Values estimated by a neural network for possibly hypothetical materials (not simulated directly)

When amorphous Bi46Ta24Zn17Hf13 oxide is calculated with ML-r2SCAN+rVV10 (remark: a learned potential made the glass), the energy of formation is -2.2 eV/atom.
We ran ML-r2SCAN+rVV10 on amorphous Hf50La45Y5 oxide (remark: a learned potential made the glass) and found that its energy of formation is -3.8 eV/atom.